# Properties predicted by machine learning for real and hypothetical materials

monoclinic CPdPt₆ (space group C2/m, no. 12) was studied in ML-r²SCAN, where its shear modulus equals 57 GPa.
Within ML-r²SCAN, ErOs2Si2 (space group I4/mmm) is found to have a shear modulus of 90 GPa.
triclinic Mg₆In₅GaPb₂ (space group P1, no. 1) was studied in ML-r²SCAN, where its shear modulus equals 12.8 GPa.
Within ML-r²SCAN, rhombohedral Ca₉FePdPt₉ (space group R3̄, no. 148) is found to have a shear modulus of 33.1 GPa.
monoclinic (H₃Cl)₂SnF₆·2H₂O (space group P2₁/c, no. 14) was studied in ML-r2SCAN+rVV10, where its shear modulus equals 7.2 GPa.
cubic Na₆Fe₃Sb₂F₂₄ (space group P2₁3, no. 198) was studied in ML-r2SCAN+U, where its shear modulus equals 17.5 GPa.
cubic La₃Tl (space group Pm3̄m, no. 221) was studied in ML-r²SCAN, where its shear modulus equals 20.3 GPa.
rhombohedral Ra₃Sr₃Hf₂Zr₂Te₄O₁₀ (space group R3, no. 146) was studied in ML-r²SCAN, where its shear modulus equals 41.3 GPa.
orthorhombic CaNiSn₄ (space group Cmcm, no. 63) was studied in ML-r²SCAN, where its shear modulus equals 21.2 GPa.
tetragonal MgTaBe₂Ag₂F₁₃ (space group I4mm, no. 107) was studied in ML-r²SCAN, where its shear modulus equals 12.9 GPa.
Within ML-r²SCAN, orthorhombic CaAu₁₀In (space group Pmmm, no. 47) is found to have a shear modulus of 21.4 GPa.
Sr2Pt3AgSn4 (space group C2/m) was studied in ML-r²SCAN, where its shear modulus equals 23.5 GPa.
rhombohedral Ba₄ZnTaOsMoO₁₂ (space group R3, no. 146) was studied in ML-r2SCAN+U+rVV10, where its shear modulus equals 60 GPa.
Cu2PF (space group P1) was studied in ML-r2SCAN+rVV10, where its shear modulus equals 22.5 GPa.
Within ML-GGA-PBEsol, hexagonal TiWCo₃Be (space group P6₃mc, no. 186) is found to have a shear modulus of 114 GPa.
Within ML-r²SCAN, La15Pu5Pa3Re9O4 (space group P3m1) is found to have a shear modulus of 30.9 GPa.
hexagonal Y₃PdCuAgIn₃ (space group P6̄, no. 174) was studied in ML-r²SCAN, where its shear modulus equals 41.1 GPa.
Within ML-r²SCAN, tetragonal Th₂Ni₂Al (space group P4/mbm, no. 127) is found to have a shear modulus of 37.9 GPa.
Within ML-r²SCAN, cubic Rh₄Zn₃Al (space group Im3̄m, no. 229) is found to have a shear modulus of 97 GPa.
Within ML-r²SCAN, orthorhombic Hf₇Zr₁₈O₄₈ (space group Cmce, no. 64) is found to have a shear modulus of 91 GPa.
Sr2Sc3Zn8In4AgAu3 (space group P2/m) was studied in ML-r²SCAN, where its shear modulus equals 34.8 GPa.
Within ML-r2SCAN+U+rVV10, LaNi7Ge7MoRu7O38 (space group C2/c) is found to have a shear modulus of 87 GPa.
triclinic Cs₂MnNa₂O₆Br₂ (space group P1̄, no. 2) was studied in ML-r2SCAN+U, where its shear modulus equals 7.2 GPa.
Within ML-r2SCAN+U, orthorhombic Am₆Ta₃Cu₉Pt₂O₃₀ (space group Imm2, no. 44) is found to have a shear modulus of 72 GPa.
Within ML-r²SCAN, rhombohedral Sr₂CaMg₉ (space group R3̄m, no. 166) is found to have a shear modulus of 17.7 GPa.
Within ML-r²SCAN, tetragonal HfTi₂AlN (space group P4/mmm, no. 123) is found to have a shear modulus of 77 GPa.
tetragonal KSiBi (space group P4/m, no. 83) was studied in ML-r²SCAN, where its shear modulus equals 7.9 GPa.
orthorhombic SrCu₃Si (space group Imma, no. 74) was studied in ML-r²SCAN, where its shear modulus equals 34.1 GPa.
monoclinic Zr₄GeTe₄ (space group C2/m, no. 12) was studied in ML-r2SCAN+rVV10, where its shear modulus equals 39.6 GPa.
Within ML-r²SCAN, trigonal HfW₂O₈ (space group P3̄1c, no. 163) is found to have a shear modulus of 17.6 GPa.
Within ML-r²SCAN, La2Pt3Zn (space group R-3m) is found to have a shear modulus of 38.7 GPa.
Within ML-r²SCAN, ZnBeAlPN4 (space group P21/c) is found to have a shear modulus of 129 GPa.